interface of InGaAs (In content 75%) with InAlAs (In content 75%) on GaSb(001) by ML-HSE06 + SOC (remark: this method failed a lab check) => ΔEc (second layer relative to the first layer) 0.32 eV
BaTiN2 [P4/nmm], (001) surface, from the bulk band edges by ML-r²SCAN => VBM depth below vacuum 1.87 eV
CoIn2O3Br3 [Pnma], (031) surface by ML-r2SCAN+rVV10 => VBM depth below vacuum 6.73 eV
BaCa2LaPt [P4/mmm] by ML-r²SCAN => estimated band gap 0.00 eV
Mg2Au on β-Ga2O3(001) by ML-r2SCAN with HSE06 band edges (remark: this method failed a lab check) => barrier height ΦBn -0.03 eV
Al₆Mg₄MoReRu₂(101̄0) slab [P6₃mc] by ML-r²SCAN => workfunction 3.72 eV
Y5Nb2O12 [P-1], (111) surface by ML-r²SCAN => VBM depth below vacuum 3.54 eV
KMg₄Rb₃S₁₂Y₂ [Ccce] by ML-r2SCAN+rVV10 => ΔEf -1.54 eV per atom
F₆LiMnSc [P3̄1c] by ML-r2SCAN+U+rVV10 => electron band mass 14.9 mₑ
Cr(110)–monolayer TiS₃ interface by ML-r2SCAN+rVV10 => work of separation without relaxation 5.47 J/m²
CuGaGeP₃ [P222₁] by ML-GGA-PBEsol => room-temperature resistivity 33.8 μΩ cm
Na₂WO₄·H₂O [Ama2] by ML-r²SCAN => ΔEf -1.92 eV per atom
Sr3RuN3 [P63/m], (0001) surface by ML-r²SCAN => workfunction 2.58 eV
bismuth (Bi) [R3̄m], Ag as a dilute alloying solute by ML-r2SCAN+rVV10 => E_sol relative to the pure solute element 1.09 eV
CdHg₂S₂Te(110) slab [Cmc2₁], from the bulk band edges by ML-HSE => VBM depth below vacuum 5.79 eV
Na₂NiO₂(001) slab [Immm] by ML-r²SCAN => surface energy σ 0.60 J/m²
Sc5Co2Ge [I4/mcm], (001) surface by an ML model of the study of adsorption in HSE06+D4 (starting from r2SCAN's structures) => H* adsorption energy ΔE_ads (hybrid DFT, HSE06+D4) -1.08 eV
rhombohedral Ga₂O₃(101̄1) deposited on tetragonal InGaSb₂(100) [zincblende (110)] by ML-r2SCAN+rVV10 with HSE06 band edges => ΔEv (film relative to the substrate) -3.80 eV
CsLuTe₂ [Cm] by ML-r2SCAN+rVV10 => estimated band gap 1.58 eV
CaGeRa [P4/nmm] by ML-r²SCAN => estimated band gap 0.39 eV
Co₄Ga₈Sc(213) slab [I4/mmm] by ML-r²SCAN => surface energy σ 1.41 J/m²
Ca2MgZn4InPt3 [P4/mmm], Pt and In on each other's sites, charge: 0 by ML-r²SCAN => E_f (close antisite pair) 0.87 eV
Ba₂FeMgN₆ [Fm3̄m] by ML-r2SCAN+U => modulus of elasticity in shear 68 GPa
Ba₃C₃N₃Rh [P6₃/m] by ML-r²SCAN => average lattice thermal conductivity κL at room temperature without isotope scattering (Boltzmann transport equation, r2SCAN) 1.88 W m⁻¹ K⁻¹
barium trisulfide (BaS₃) [P4̄2₁m], neutral sulfur monovacancy, under sulfur-rich conditions by ML-r2SCAN+rVV10 => E_form 0.83 eV
amorphous SiO₂/HfO₂ with a mixed-oxide dipole layer (75% B, 25% Po) by ML-r²SCAN (remark: a learned potential made the glass; this method failed a lab check; the HfO2 is largely crystalline) => shift in threshold voltage -0.756 V
La₂MgS₆Zr [R3], at 300 kelvin by ML-r²SCAN => κ_lat without phonon-isotope scattering 1.89 W m⁻¹ K⁻¹
Cu₃MnO₆SnTi(100) slab [C2] by ML-r²SCAN => VBM depth below vacuum 4.71 eV
amorphous Al61Ta39 oxide by ML-r2SCAN with HSE06's shift (remark: a learned potential made the glass; this method failed a lab check) => estimated Eg (Tauc) 4.94 eV
CrO₄VZn [Imma] by ML-r2SCAN+U => electron band mass 4.3 mₑ
CaI₃Li(001) slab [C2/m] by ML-r²SCAN => VBM depth below vacuum 7.03 eV
TiRu/In₂AsP(001) contact by ML-r2SCAN with HSE06 band edges (remark: this method failed a lab check) => barrier height ΦBn -0.06 eV